Predictions of a model fitted to DFT for known or invented materials (not simulated directly):

| Compound | Space group | Theory | n_max − n_min |
|---|---|---|---|
| Co4Bi2B4O15 | Pc | ML-HSE06 hybrid DFT | 0.126 |
| barium cadmium diphosphate | P-1 | ML-r2SCAN meta-GGA | 0.032 |
| Ti4Mn3CdPb2O14 | Im-3 | ML-r²SCAN and HSE06 | 0.000 |
| Co2BrNO6 | R32 | ML-r²SCAN+U | 0.187 |
| K2CeV5Fe3O20 | P-1 | ML-HSE06 hybrid DFT | 0.116 |
| KPrGe3Pb4S12 | P-1 | ML-HSE06 hybrid DFT | 0.123 |
| NdBi2O4F | P4/mmm | ML-r2SCAN meta-GGA | 0.179 |
| Sr4RhSbO8 | Cmmm | ML-HSE06 hybrid DFT | 0.061 |
| Ca2AgBiS4 | Fmm2 | ML-HSE06 hybrid DFT | 0.239 |
| Cd16ZnBe7O24 | Pm | ML-r²SCAN, of the electrons alone, at long wavelengths | 0.036 |
| Sc3Ga3Au2O12 | Cmc21 | ML-r²SCAN, of the electrons alone, at long wavelengths | 0.211 |
| praseodymium trihydroxide | P63/m | ML-r2SCAN meta-GGA | 0.051 |
| K3LaF6 | P21/c | ML-HSE06 hybrid DFT | 0.008 |
| SrVO3Br | Pnma | ML-HSE06 hybrid DFT | 0.179 |
| MgAl2I2F14 | P4/mcc | ML-HSE06 hybrid DFT | 0.083 |
| Nd5Te3As2Cl3O15 | C2/c | ML-r²SCANh, of the electrons alone, at long wavelengths | 0.111 |
| barium aluminum silicate | Pm | ML-HSE06 hybrid DFT | 0.013 |
| Gd2BiAuO6 | P-1 | ML-r2SCAN meta-GGA | 0.272 |
| Y2SiS5 | Pnma | ML-HSE06, of the electrons alone, at long wavelengths | 0.057 |
| SeSnAsP | Cc | ML-r2SCAN meta-GGA | 0.500 |
| Ca3O2F4 | P42/mnm | ML-HSE06 hybrid DFT | 0.035 |
| Na5InTe3 | Pnma | ML-HSE06 hybrid DFT | 0.104 |
| Ca3PbNiO6 | R-3c | ML-HSE06 hybrid DFT | 0.153 |
| CaTi2SnS6 | Amm2 | ML-r²SCANh, of the electrons alone, at long wavelengths | 0.544 |
| Li2MgSnSe4 | I-4 | ML-HSE06 hybrid DFT | 0.029 |
| C4H6S3Br2 | P212121 | ML-r²SCAN, of the electrons alone, at long wavelengths | 0.192 |
| KInBr3 | P-3 | ML-HSE06 hybrid DFT | 0.089 |
| LiLaSbH | P4/nmm | ML-HSE06 hybrid DFT | 0.108 |
| ScInAg2Se2S2 | Cmc21 | ML-r²SCAN, of the electrons alone, at long wavelengths | 0.102 |
| BaCaSiTe4 | P21/m | ML-HSE06 hybrid DFT | 0.088 |
| Y4Bi2O9 | P21/c | ML-r²SCAN0, of the electrons alone, at long wavelengths | 0.067 |
| Ni6PdO8 | Fm-3m | ML-r2SCAN meta-GGA | 0.009 |